Output of a DFT surrogate for real and hypothetical materials:

* RbNaHo2O4 (P-6m2): ML-r2SCAN meta-GGA effective mass of holes 3.4 m0
* AgCuZn<sub>2</sub>Li<sub>2</sub>F<sub>15</sub> (R-3m): ML-r2SCAN meta-GGA effective mass of holes 3.7 m0
* Sc<sub>2</sub>AuAgO<sub>4</sub> (P-6m2): ML-r2SCAN+rVV10, averaged at 300 K ⟨m<sub>h</sub>*⟩ 1.27 m0
* Li<sub>4</sub>Ge<sub>2</sub>MoPb<sub>2</sub>Se<sub>6</sub>S<sub>4</sub> (C2/m): ML-r2SCAN meta-GGA effective mass of holes 1.33 m0
* BeRbCl<sub>3</sub> (C2/m): ML-r2SCAN+rVV10 effective mass of holes 4.7 m0
* Bi<sub>2</sub>HgLa<sub>2</sub>SrO<sub>8</sub> (P6<sub>3</sub>22): ML-r2SCAN meta-GGA effective mass of holes 1.61 m0
* Th<sub>2</sub>Cl<sub>5</sub> (C2/c): ML-r2SCAN+rVV10 effective mass of holes 2.96 m0
* TbLiO<sub>2</sub> (Pnma): ML-r2SCAN meta-GGA effective mass of holes 2.46 m0
* Ti<sub>4</sub>Ge<sub>4</sub>Pb<sub>8</sub>O<sub>23</sub> (P-6): ML-r2SCAN meta-GGA effective mass of holes 4.1 m0
* KCON5 (P21/c): ML-r2SCAN meta-GGA effective mass of holes 15.5 m0
* CoTi2O5 (Cmcm): ML-r2SCAN+U effective mass of holes 5.6 m0
* C7H4O2SZn (C2/c): ML-r2SCAN+rVV10 effective mass of holes 4.5 m0
* SiBPN<sub>4</sub> (R3): ML-r2SCAN meta-GGA effective mass of holes 1.43 m0
* Tl<sub>2</sub>Np<sub>6</sub>Ac<sub>3</sub>K<sub>9</sub>S<sub>19</sub> (P-6m2): ML-r2SCAN+rVV10 effective mass of holes 3.8 m0
* Al4SiTe8 (C2/m): ML-r2SCAN meta-GGA effective mass of holes 0.76 m0
* Na<sub>2</sub>BiCO<sub>7</sub>P (P-1): ML-r2SCAN meta-GGA effective mass of holes 4.7 m0
* In<sub>6</sub>Ti<sub>6</sub>Nd<sub>4</sub>O<sub>27</sub> (C2/m): ML-r2SCAN meta-GGA effective mass of holes 4.3 m0
* NiZnCaF<sub>6</sub> (I4<sub>1</sub>22): ML-r2SCAN+U effective mass of holes 17.3 m0
* AlCo<sub>2</sub>LaO<sub>5</sub> (Cmcm): ML-r2SCAN+U effective mass of holes 4.6 m0
* CdSrTl<sub>2</sub>Cl<sub>6</sub> (R-3): ML-r2SCAN+rVV10 effective mass of holes 2.39 m0
* ReCaBr<sub>6</sub> (R-3): ML-r2SCAN+rVV10, averaged at 300 K ⟨m<sub>h</sub>*⟩ 3.6 m0
* Ca<sub>4</sub>GeS<sub>5</sub> (I4): ML-r2SCAN meta-GGA effective mass of holes 1.13 m0
* LaBaAs<sub>2</sub>S<sub>6</sub> (P2<sub>1</sub>/c): ML-r2SCAN+rVV10 effective mass of holes 1.54 m0
* Ta<sub>2</sub>MgO<sub>6</sub> (P321): ML-r2SCAN meta-GGA effective mass of holes 3.3 m0
* C<sub>13</sub>H<sub>9</sub>CoN<sub>5</sub>O<sub>5</sub> (C2/c): ML-r2SCAN+rVV10 effective mass of holes 19.1 m0
* Ba5Ru2O10 (C2): ML-r2SCAN meta-GGA effective mass of holes 19.3 m0
* C<sub>26</sub>H<sub>38</sub>O<sub>2</sub> (P-1): ML-r2SCAN+rVV10 effective mass of holes 9.4 m0
* BiGaTeO6 (I4/mmm): ML-r2SCAN meta-GGA effective mass of holes 0.77 m0
* TiPbSe<sub>3</sub> (Pnma): an ML model of a calculation of effective masses (r2SCAN on HSE06+D3's structure, without spin-orbit coupling) ⟨m<sub>h</sub>*⟩ 0.50 m0
* Ti<sub>4</sub>Gd<sub>3</sub>SbO<sub>14</sub> (P2<sub>1</sub>): ML-r2SCAN+U effective mass of holes 5.8 m0
* ULiKBr<sub>6</sub> (P312): ML-r2SCAN+rVV10 effective mass of holes 21.3 m0
* AlMnGeO<sub>5</sub> (Pnnm): ML-r2SCAN+U effective mass of holes 4.3 m0